Learned estimates of DFT results for known or invented materials (not calculations)

compound; symmetry; case; theory; remark; result
ordered Rb0.25Na0.5Li0.25Br; No. 63; -; ML-r2SCAN+rVV10; -; m_e* 0.37 m₀
amorphous In2O3 in contact with Ge; -; -; ML-r2SCAN with hybrid band edges; "a learned potential made the glass; this method failed a lab check"; conduction-edge offset (insulator relative to the semiconductor) -0.86 eV
Ba2Li2NiO2S2; No. 139; vacancy-mediated lithium self-diffusion, ion charge: 1, path: the easiest; ML-r2SCAN on a learned potential's paths; -; activation barrier for hopping 0.66 eV
C2H12F6O2Si; No. 58; -; ML-r2SCAN+rVV10; without LO-TO splitting; maximum zone-center phonon frequency (no LO-TO splitting) 3538 cm⁻¹
Rh; No. 194; Nb as a dilute alloying solute; ML-r2SCAN; -; solution enthalpy referenced to the pure solute element -2.01 eV
amorphous Al73Zr12Hf10Y5 oxide; -; -; ML-r2SCAN+rVV10; a learned potential made the glass; mass density ρ_m 4.43 g cm⁻³
Ag2HgSiS4; Pmn21; (110) surface; ML-r2SCAN+rVV10; -; surface energy per unit area 0.33 J/m^2
Sr2CoTaO6; Fm-3m; (311) surface, from the bulk band edges; ML-r2SCAN+U; -; valence band maximum below the vacuum level 5.79 eV
BiPSr2Zn; No. 11; point defect Nb_Bi; ML-DD-RSH-CAM; further charges may be stable; (0/1−) acceptor level above the valence band 0.55 eV
LiAlSnSe4; I-4; -; ML-r2SCAN+rVV10; -; m_e* 0.56 m₀
AlBLi4N2O2; No. 59; point defect V_Al; ML-r2SCAN with HSE06 band edges; further charges may be stable; (1+/0) donor level above the valence band 1.53 eV
Gd2Ge2O7; No. 92; vacancy-mediated gadolinium self-diffusion, ion charge: 3, path: the easiest; ML-r2SCAN on a learned potential's paths; -; activation barrier for hopping 2.44 eV